Estimates for ideal, clean interfaces

We ran surrogate r2SCAN+rVV10 on ThSe(100)/TaB(001) and found that its work of separation is 3.05 J/m². We ran surrogate r2SCAN+rVV10 on CoAl(110)/SiO2(100) [P41212] (remark: this method failed a lab check: work of separation) and found that its work of separation is 2.53 J/m². We ran surrogate r2SCAN+rVV10 on Cu2HgSiTe4(110)/As2Se3(010) and found that its work of separation is 0.33 J/m². When P63/mmc Be(10-11) on R-3 CaSnO3(10-14) is calculated with surrogate r2SCAN+rVV10 (remark: this method failed a lab check: work of separation), the work of separation is 2.03 J/m². When I4/m Nb5Se4(110) on Im-3m W(110) is calculated with surrogate r2SCAN+rVV10, the work of separation is 2.51 J/m². When P21/c LaTaO4(100) on Fd-3m La2Zr2O7(110) is calculated with surrogate r2SCAN+rVV10, the work of separation is 1.32 J/m². When Mo2N(001)/NbSe2(0001) is calculated with surrogate r2SCAN+rVV10, the work of separation is 1.98 J/m². When BaSrTi2O6(100) [perovskite (110)]/LaFeO3(100) is calculated with surrogate r2SCAN+rVV10, the work of separation is 2.86 J/m². We ran surrogate r2SCAN+rVV10 on NiAs(10-10)/Pd3S(001) and found that its work of separation is 2.19 J/m². When P63/mmc Pt2B(0001) on I4/mcm Ba3SiO5(110) is calculated with surrogate r2SCAN+rVV10 (remark: this method failed a lab check: work of separation), the work of separation is 1.4 J/m². When Pm-3m MgAg(100) on I41/a SrMoO4(001) is calculated with surrogate r2SCAN+rVV10 (remark: this method failed a lab check: work of separation), the work of separation is 0.82 J/m². We ran surrogate r2SCAN+rVV10 on I4/mmm TiGa3(001) on Fm-3m Ir2P(100) and found that its work of separation is 6.3 J/m². When Fm-3m CdF2(110) on P4mm BaTiO3(100) is calculated with surrogate r2SCAN+rVV10, the work of separation is 1.57 J/m². When P213 RuSi(110) on I-42d CuInSe2(110) is calculated with surrogate r2SCAN+rVV10, the work of separation is 1.45 J/m². We ran surrogate r2SCAN+rVV10 on SrGa4(112)/SrTl(100) and found that its work of separation is 1.3 J/m². We ran surrogate r2SCAN+rVV10 on R-3 Mo3Te4(01-12) on Pm-3m BaSnO3(110) (remark: this method failed a lab check: work of separation) and found that its work of separation is 0.76 J/m². When Y5Ge3(10-10)/TiAlN2(001) [rock salt (100)] is calculated with surrogate r2SCAN+rVV10, the work of separation is 1.7 J/m². We ran surrogate r2SCAN+rVV10 on BiCuS2(001)/La2O2S(01-11) and found that its work of separation is 0.57 J/m². When α-W(111)/La2GeI2(0001) is calculated with surrogate r2SCAN+rVV10 (remark: this method failed a lab check: work of separation), the work of separation is 0.78 J/m². When Pmmn Cu3Sn(100) on Pnma Ir2Si(001) is calculated with surrogate r2SCAN+rVV10, the work of separation is 2.99 J/m². When YScO3(001)/KMgH3(110) is calculated with surrogate r2SCAN+rVV10, the work of separation is 1.99 J/m². We ran surrogate r2SCAN+rVV10 on LaGa2(0001)/NdZn(100) and found that its work of separation is 2.47 J/m². When Fe(100)/LaOCl(001) is calculated with surrogate r2SCAN+rVV10 (remark: this method failed a lab check: work of separation), the work of separation is 0.59 J/m². We ran surrogate r2SCAN+rVV10 on Pt3Ge(101)/Pt(100) and found that its work of separation is 3.72 J/m².